Predictions of a model fitted to DFT for materials that may not exist (not simulated directly)

formula  space group  system  functional  remark  result
Hf₃MoRu₂ intermetallic  #123  -  ML-r2SCAN  -  estimated E_g 0.00 eV
Gd₂Ho₆Ti₂Ni₉Ge₅  #63  -  ML-r2SCAN  -  plasma frequency ω_p 1.99 eV
VCoSi on SiGe(110)  -  -  ML-r²SCAN with HSE06 band edges  this method failed a lab check  E_c − E_F at the interface 0.66 eV
potassium sodium manganese sulfide (K₂NaMn₃S₆)  #9  Mn/K site exchange, charge: 0  ML-r²SCAN+rVV10  -  energy required to interchange two atoms on nearby lattice sites 1.68 eV